1. rubidium strontium thorium selenide (Rb2SrThSe4) (P2/m): ML-r²SCAN+rVV10 mh* (∥ c) 2.48 m_0
2. C12H24N2O6Cr2Ba (P1): ML-r²SCAN+rVV10 magnetisation μ0M 0.034 T